Estimates for ideal, clean interfaces

Task: estimate the ML-predicted r2SCAN+rVV10 result for cubic YPt3(110) on trigonal BaZnO2(01-12) (remark: this method failed a lab check: work of separation).
Answer: W_sep 2 J/m2

Task: estimate the ML-predicted r2SCAN+rVV10 result for cubic GeTe(100) on trigonal BaZnO2(01-12).
Answer: W_sep 1.1 J/m2